{"formula": "monoclinic Bi2TeSe6", "sg": "C2/m", "case": "Bi on the Se site", "xc": "ML-r2SCAN+rVV10 with HSE06 band edges", "remark": "further charges may be stable", "(+/0) defect level above the top of the valence band [eV]": 0.41}
{"formula": "monoclinic ordered CdSnSb0.5P1.5", "sg": "C2", "xc": "ML-r2SCAN and r2SCAN+rVV10", "static relative permittivity": 15.2}
{"formula": "amorphous Pd90Ta10 oxynitride with 37% N", "xc": "ML-r2SCAN+rVV10", "remark": "a learned potential made the glass", "elastic modulus [GPa]": 69}
{"formula": "LaC2/Si(001), with Au segregation", "xc": "ML-r2SCAN with HSE06 band edges", "remark": "this method failed a lab check", "n-type Schottky barrier height [eV]": 0.30}